Estimates for ideal, clean interfaces

compound	method	remark	ideal work of separation (W_sep) [J/m^2]
Ca (111)/Ta2O5 (110)	ML-predicted r2SCAN+rVV10	this method failed a lab check: a work of adhesion's change between two substrates	2.11